Estimated by a model fitted to DFT

ML-estimated HSE06 gives Si on W's site next to Zn on W's site in bulk 2H-WSe2 (remark: shallow levels aren't counted) a ε(0/-1) above the valence band maximum of 0.41 eV.
ML-HSE06 predicts that a vacant N site in the first coordination shell of the Cd-on-Al substitution in wurtzite AlN (remark: shallow levels aren't counted) has a (+1/0) level measured from the valence band maximum of 1.34 eV.
ML-predicted HSE06 predicts that a nearest-neighbor pair of a Ta_Zn substitution and beryllium at a gallium site in InGaZnO4 (P2/m) (an ordered alloy) has a binding energy of the complex formed via Be_Ga(-1) + Ta_Zn(+3) → Be_Ga–Ta_Zn(+2) of 1.24 eV.
surrogate HSE06 gives Ta occupying one La site immediately neighbouring Ge occupying one La site in hexagonal La2O3 (P-3m1) (remark: shallow levels aren't counted) a transition level above valence band (-1/-2) of 4.52 eV.
ML-HSE06 predicts that the 1NN complex of the Co interstitial with Mg occupying one Ga site in zinc-blende GaP has a binding energy (positive if they attract) (Fermi level at the valence band's top) of 0.63 eV.
ML-predicted HSE06 predicts that an extra Si atom between lattice sites directly beside interstitial Cu in c-Si (remark: shallow levels aren't counted) has a transition level below conduction band (+2/+1) of 1.02 eV.
estimated HSE06 gives a complex of Be on the Cu site and Mg at a Cu site in cuprite Cu2O a fixed-charge binding energy (q = 0) of 0.7 eV.
surrogate HSE06 gives a nearest-neighbor pair of a S_O substitution and substitutional In on the Sn sublattice in rutile SnO2 (P42/mnm) (remark: shallow levels aren't counted) a thermodynamic +1/-1 level above the valence band of 1.77 eV.